Machine-learning estimates, not calculations

Q: What does surrogate HSE06 give for a lanthanum–carbon defect pair (La_Ga–C_O) in beta-Ga2O3?
A: The pair binding energy (positive if bound) for C_O⁻ + La_Ga⁰ ⇌ (C_O-La_Ga)⁻ is -0.48 eV.

Task: estimate the ML-predicted HSE06 result for an yttrium–carbon defect pair (Y_Ga–C_N) in GaN.
Answer: pair binding energy (positive if bound) for C_N⁰ + Y_Ga⁰ ⇌ (C_N-Y_Ga)⁰ 0.18 eV